None of the values below was calculated or measured; each is a machine-learned estimate of what the named method would yield. Some random noise has been added.

Applied to a single Ge atom replacing Si at the junction of ZrGe and Si(001) (remark: an idealized interface), estimated r2SCAN gives the energy of segregation (dopant at the optimal interface site minus dopant in the semiconductor) as -0.1 eV.
In this work, the segregation energy (best interface site versus semiconductor bulk, negative values favour pile-up) for one S atom in place of a host Si atom at the Si(001) face beneath a layer of amorphous Zr0.9Al0.1O1.95 (remark: an idealized interface; a learned potential made the glass) at the estimated r2SCAN level is -1.2 eV.
Property: segregation energy per atom (most stable interface position minus a position inside the semiconductor); system: a single Zr interstitial at an interface site in the amorphous SiO2/Ge(001) stack (remark: an idealized interface; a learned potential made the glass); estimated r2SCAN value: -5.5 eV.
Result for an interface between amorphous Ba0.8La0.2O1.1 and Si(001) containing substitutional Se (remark: an idealized interface; a learned potential made the glass), estimated r2SCAN level, segregation energy (final minus initial energy as the dopant leaves the semiconductor interior for the best interface site): -1.3 eV.
